ordered LiGa$_{0.5}$Al$_{0.5}$Te$_2$ (I$\bar{4}$, no. 82) by ML-r2SCAN+rVV10 shifted to the HSE06 gap => direct absorption edge (α = 10 μm⁻¹) 3.21 eV